Surrogate-model predictions

compound	space group	case	theory	remark	result
α-quartz silicon dioxide	-	B$_{\mathrm{Si}}$–Hf$_{\mathrm{Si}}$ center	surrogate HSE06	shallow levels aren't counted	(+/0) level relative to the valence band maximum 0.33 eV
wurtzite gallium(III) nitride	No. 186	S$_{\mathrm{N}}$–Ta$_{\mathrm{Ga}}$ center	surrogate HSE06	shallow levels aren't counted	(3+/2+) level relative to the valence band maximum 1.77 eV
zinc(II) oxide	No. 186	interstitial titanium (Ti$_{\mathrm{i}}$) diffusion, wurtzite, q = 0	surrogate r2SCAN	-	migration barrier 1.22 eV
monoclinic hafnia	-	Be$_{\mathrm{Hf}}$–Nb$_{\mathrm{Hf}}$ center	estimated HSE06	shallow levels aren't counted	(+/−) level relative to the valence band maximum 1.19 eV
silicon carbide	No. 186	silicon-vacancy-assisted migration of silicon-site bismuth, 4H, q = 0	ML-r2SCAN	-	migration barrier 5.19 eV
diamond-cubic germanium	No. 227	Li$_{\mathrm{Ge}}$–Mn$_{\mathrm{Ge}}$ center	estimated HSE06	-	binding energy (E$_F$ at the VBM, positive means attraction) 1.21 eV
wurtzite aluminum nitride	-	In$_{\mathrm{Al}}$–Sc$_{\mathrm{Al}}$ center	ML-estimated HSE06	-	binding energy ((In$_{\mathrm{Al}}$–Sc$_{\mathrm{Al}}$) (q = 0) from In$_{\mathrm{Al}}$ (q = 0) + Sc$_{\mathrm{Al}}$ (q = 0), positive means attraction) -0.04 eV
wurtzite beryllia	No. 186	complex of indium replacing beryllium and the vanadium interstitial	ML-predicted HSE06	-	binding energy ((In$_{\mathrm{Be}}$–vanadium$_{\mathrm{i}}$) (q = +4) from In$_{\mathrm{Be}}$ (q = +1) + vanadium$_{\mathrm{i}}$ (q = +3), positive means attraction) -1.98 eV
silicon	No. 227	interstitial bromine (Br$_{\mathrm{i}}$) diffusion, diamond-cubic, q = -1	ML-predicted HSE06	-	migration barrier 1.2 eV
rhombohedral LaAlO3	R-3c	Li on La's site next to N on O's site	estimated HSE06	-	binding energy ((Li$_{\mathrm{La}}$–N$_{\mathrm{O}}$) (q = -3) from Li$_{\mathrm{La}}$ (q = -2) + N$_{\mathrm{O}}$ (q = -1), positive means attraction) -0.27 eV
ZnSe	F-43m	S migration by the vacancy mechanism, zinc-blende, on Se's site, paired with a vacancy of Se, charge 0	surrogate r2SCAN	-	migration barrier 2.25 eV
cubic diamond (carbon)	-	Cl$_{\mathrm{C}}$–Si$_{\mathrm{C}}$ center	ML-estimated HSE06	shallow levels aren't counted	(0/−) level relative to the valence band maximum 4.28 eV
InGaZnO4	P2/m	Ta migration by the interstitial mechanism, ordered crystalline, charge +1	ML-predicted r2SCAN	-	migration barrier 1.04 eV
zincblende gallium(III) arsenide	-	B$_{\mathrm{Ga}}$–Re$_{\mathrm{Ga}}$ center	ML-estimated HSE06	-	binding energy (E$_F$ at midgap, positive means attraction) 0.02 eV
boron arsenide	No. 216	boron-vacancy-assisted migration of boron-site carbon, zinc-blende, q = -2	surrogate r2SCAN	-	migration barrier 3.39 eV
c-indium(III) oxide	-	Cu$_{\mathrm{In}}$–Ta$_{\mathrm{In}}$ center	ML-estimated HSE06	-	binding energy ((Cu$_{\mathrm{In}}$–Ta$_{\mathrm{In}}$) (q = 0) from Cu$_{\mathrm{In}}$ (q = -2) + Ta$_{\mathrm{In}}$ (q = +2), positive means attraction) 1.76 eV
monoclinic gallium(III) oxide	-	As$_{\mathrm{Ga}}$–Ge$_{\mathrm{Ga}}$ center	ML-estimated HSE06	-	binding energy ((As$_{\mathrm{Ga}}$–Ge$_{\mathrm{Ga}}$) (q = +1) from As$_{\mathrm{Ga}}$ (q = 0) + Ge$_{\mathrm{Ga}}$ (q = +1), positive means attraction) 0.04 eV
monoclinic zirconium dioxide	No. 14	W$_{\mathrm{Zr}}$–F$_{\mathrm{i}}$ center	surrogate HSE06	shallow levels aren't counted	(+/0) level relative to the valence band maximum 3.15 eV
α-aluminum oxide	-	Ca$_{\mathrm{Al}}$–Na$_{\mathrm{Al}}$ center	surrogate HSE06	shallow levels aren't counted	(0/−) level relative to the valence band maximum 1.33 eV
2H-MoS2	P63/mmc	B on Mo's site next to Si on Mo's site	ML-predicted HSE06	-	binding energy ((B$_{\mathrm{Mo}}$–Si$_{\mathrm{Mo}}$) (q = -2) from B$_{\mathrm{Mo}}$ (q = -1) + Si$_{\mathrm{Mo}}$ (q = -1), positive means attraction) 0.32 eV
MgO	Fm-3m	Ga on Mg's site next to Se on O's site	ML-estimated HSE06	shallow levels aren't counted	(3+/2+) level relative to the valence band maximum 0.31 eV
stannic oxide	No. 136	oxygen-vacancy-assisted migration of oxygen-site carbon, rutile, q = +2	ML-estimated r2SCAN	-	migration barrier 2.13 eV
HfSiO4	I41/amd	La on Hf's site next to interstitial Na	ML-estimated HSE06	-	binding energy ((La$_{\mathrm{Hf}}$–Na$_{\mathrm{i}}$) (q = +1) from La$_{\mathrm{Hf}}$ (q = 0) + Na$_{\mathrm{i}}$ (q = +1), positive means attraction) 0.23 eV
cubic scandia	No. 206	S$_{\mathrm{O}}$–C$_{\mathrm{i}}$ center	ML-predicted HSE06	shallow levels aren't counted	(2+/0) level relative to the valence band maximum 3.13 eV